These calculated values have been blurred a little, so none is exact.

This section concerns Ge_Al or Ge_Ga at the Al$_{0.25}$Ga$_{0.75}$As/GaAs(001) interface (at a coverage of 1.56 × 10¹⁴ atoms cm⁻²), whose interfacial segregation energy relative to bulk GaAs in approximate HSE06 is 0.0 eV.
The approximate r2SCAN+rVV10 with HSE06 band edges data give the n-type Schottky barrier for Al (111)/1L α-In$_2$Se$_3$ (octahedral In down) (remark: this method failed a lab check: a barrier's change between two contacts, against spectra) as about -0.1 eV.
Approximate r2SCAN highest transition-state energy among solute hops for Vac$_\text{O}$-mediated F$_\text{O}$ diffusion in θ-alumina (singly positive) (remark: At the highest saddle the closed shell isn't the lowest electronic state): about 3.53 eV.
Approximate r2SCAN+rVV10 with HSE06 band edges CBO (HfS$_3$ − GeS) for a HfS$_3$/GeS van der Waals heterostructure: about -1.48 eV.
Going by approximate HSE06, the association energy (neutral pair from neutral constituents, > 0 is attractive) for Zn on Ga's site next to interstitial F in wurtzite GaN (P63mc) (remark: Zn_Ga–F_i can rearrange into a lower defect; F_i can rearrange into a lower defect) should be about 0.44 eV.
What does approximate r2SCAN+rVV10 give for the work of separation per unit area of a cubic YSb (100)/hexagonal TiB$_2$ (10$\bar{1}$2) junction? about 2.3 J/m².
With exchange and correlation described by approximate HSE06, the association energy (Fermi energy at the valence band edge, > 0 is attractive) for Sb on Si's site next to interstitial F in zinc-blende SiGe (F-43m, an ordered alloy) (remark: F_i(+1) can rearrange into a lower defect; F_i can rearrange into a lower defect) is about -0.60 eV.
What does approximate r2SCAN give for the segregation energy per defect of the Co Σ19(331) GB with F substituting for Co at the open site? -2.56 eV.
Turning to a F substitutional on O complexed with a Zr substitutional on Al in α-alumina, the approximate r2SCAN energy of the lowest-lying structure found with net charge +2 and pair distance 3.56 Å, referenced to the closest pair amounts to -0.2 eV.
Method: approximate r2SCAN+rVV10 with HSE06 band edges; property: VBO (TiNBr − HfS$_2$); structure: a HfS$_2$/TiNBr van der Waals heterostructure (remark: this method failed a lab check: barrier for holes); value: 0.33 eV.
